Estimates, from a fitted model

Columns: ML-estimated high-frequency dielectric constant; ML-estimated thermal conductivity λ [W/(m K)]; ML-estimated bulk modulus [GPa]
NaNdO2, 3.56 3.61 85
GdSbO4, 3.96 5.7 147
TiGeCl8, 3.15 1.02 7.7
KMg2V3O10, 3.49 2.39 59
YAgO2, 4.46 6.7 116
Pb1.83Mg0.17Nb1.83O6.39, 5.7 1.13 89
BiZnO(AsO4), 3.96 1.70 69
Mg3Sb8Te6Se9, 20.2 0.71 39.6
Sb0.94Ta0.06O1.01, 7.3 1.85 46.0
K4Y6Cr2O17, 3.66 2.49 86
Zr0.1Ti0.9Se2, 15.2 3.03 38.9
tetragonal In0.98Te0.99Al0.02 (I4/mcm), 14.4 0.81 27.0
AlZn0.1Cu0.9O2, 4.47 5.9 187
TlSBr, 5.6 0.51 19.5
BeAs2, 10.1 22.0 71
RbSrF3, 1.96 2.37 42.7
ISn2, 13.9 1.43 26.6
CaGeS3, 4.99 1.69 39.7
Nb3CdI17, 6.8 0.56 12.2
tetragonal NdZn2As2 (P4/nmm), 14.5 2.85 70
Ca6Cr2CdSe5S5, 5.9 1.19 60
Sn3W4O15, 5.4 2.40 64
AlTeO3, 3.94 3.40 74
Gd0.58Y0.42VO4, 4.06 7.0 126
YbH3, 7.3 5.2 56
tetragonal BaF4 (I4/mmm), 2.62 1.47 38.2
tetragonal PbZr0.46Ti0.54O3 (P4mm), 5.8 1.82 90
KTaTeO5, 3.76 1.47 54
K3InP2, 5.8 1.52 22.5
cubic NaFeI3 (Pm-3m), 4.15 0.75 15.7
Al0.12Ga0.38In0.5As0.3P0.7, 9.4 5.3 74
ScTiO3, 4.55 4.69 177